Machine-learning estimates, not calculations

the Cr(100)/Co2FeAl(100) interface was studied in ML-estimated r²SCAN+rVV10, where its separation work equals 4.2 J/m^2.

Within ML-estimated r²SCAN+rVV10, I4/mcm Ir3Si(001) on Pm-3m YbIn(110) is found to have a separation work of 3.7 J/m^2.

the Ta2N(10-10)/LaCrO3(100) interface was studied in ML-estimated r²SCAN+rVV10 (remark: this method failed a lab check: work of separation), where its separation work equals 2.7 J/m^2.

Rh(001) on PtSi(210) (MnP structure) was studied in ML-estimated r²SCAN+rVV10 (remark: this method has passed no lab check, and failed one on pairs that react), where its ideal work of separation (W_sep) equals 4 J/m^2.